Surrogate-model predictions

Q: What does ML-HSE06 give for interstitial Cr next to interstitial K in 4H-SiC (P63mc)?
A: The charge-neutral pair binding energy is 1.16 eV.